The numbers that follow are not calculations or measurements: all are machine-learned estimates of what the specified method would give. Some random noise has been added.

Turning to Al(001) on HfSi2(111) with an amount of boron equivalent to 0.50 ML between them (remark: not checked against measurements), the ML-predicted DFT-r2SCAN relaxed work of separation amounts to about 1.9 J/m².
What does ML-predicted DFT-r2SCAN give for the relaxed film-substrate work of separation of In(101) on YAlO3(100) with 9.6e14 atoms/cm² of aluminum where the two meet (remark: not checked against measurements)? 1.0 J/m².
For a Nb(i)-Ag(i) pair in 4H-SiC (P6_3mc), ML-predicted DFT-HSE06 gives the binding energy (positive if they attract) (between neutral defects) as 2.32 eV.
Within the ML-predicted DFT-HSE06 approximation, the pair stabilization energy (energy saved by combining two neutral defects into a neutral complex) for an empty Te lattice site and an adsorbed carbon atom on neighbouring sites in monolayer MoTe2 takes the value 2.8 eV.
For the Cu interstitial paired with a substitutional Bi impurity at the Sb site (Cu(i)–Bi(Sb)) in gallium antimonide, the ML-predicted DFT-HSE06 E_bind (neutral defects, > 0 is attractive) is 0.4 eV.
With the ML-predicted DFT-r2SCAN functional, the dopant segregation energy for an extra cobalt atom between lattice sites at the boundary between Si(111) and a film of Al (remark: an idealized interface) works out to -1.8 eV.
Our ML-predicted DFT-r2SCAN estimate of the relaxed separation work (lower of the values for leaving the impurity on the film or on the substrate) for the Sn(100)/ZnAl2O4(001) stack with sulfur at 1/4 monolayer coverage between the layers (remark: not checked against measurements) is 0.0 J/m².
